1. Al31.7Ba13.3Si2.4O26.9N25.8 glass: ML-r2SCAN+rVV10 (remark: a learned potential made the glass) mass density ρ_m 4.02 g/cm3
2. Te19.3Al14.3Zr2.1O64.3 glass: ML-r2SCAN+rVV10 (remark: a learned potential made the glass) mass density ρ_m 4.71 g/cm3
3. FePO glass (atomic ratio Fe:P:O = 72:7:21): ML-r2SCAN (remark: a learned potential made the glass) mass density ρ_m 6.74 g/cm3
4. Si21.5B16.3Ca2.8O37.4N22 glass: ML-r2SCAN+rVV10 (remark: a learned potential made the glass) mass density ρ_m 2.36 g/cm3
5. amorphous Sn$_{0.56}$In$_{0.31}$Al$_{0.13}$O$_{1.78}$: ML-r2SCAN+rVV10 (remark: a learned potential made the glass) mass density ρ_m 6.36 g/cm3
6. non-crystalline WB (atomic ratio W:B = 68:32): ML-r2SCAN (remark: a learned potential made the glass) mass density ρ_m 16.38 g/cm3
7. GeSiSbTe glass (atomic ratio Ge:Si:Sb:Te = 31:17:9:43): ML-r2SCAN+rVV10 (remark: a learned potential made the glass) mass density ρ_m 5.05 g/cm3
8. Si21.4Bi19O36.4N23.3 glass: ML-r2SCAN+rVV10 (remark: a learned potential made the glass) mass density ρ_m 5.77 g/cm3
9. InGeTeSe glass (atomic ratio In:Ge:Te:Se = 32:11:9:48): ML-r2SCAN+rVV10 (remark: a learned potential made the glass) mass density ρ_m 5.46 g/cm3
10. Hf29.9Mg2.1Al2.4O65.6 glass: ML-r2SCAN+rVV10 (remark: a learned potential made the glass) mass density ρ_m 8.95 g/cm3
11. Mg17.9Zn13.1Si12.7O56.3 glass: ML-r2SCAN+rVV10 (remark: a learned potential made the glass) mass density ρ_m 3.53 g/cm3
12. amorphous Cu46Mo19Si22P13: ML-r2SCAN (remark: a learned potential made the glass) mass density ρ_m 7.28 g/cm3